Surrogate-model predictions

| Formula | Theory | Work of separation [J/m²] |
|---|---|---|
| cubic Cu(111) deposited on orthorhombic Ir2Si(001) | estimated r²SCAN+rVV10 | 3.35 |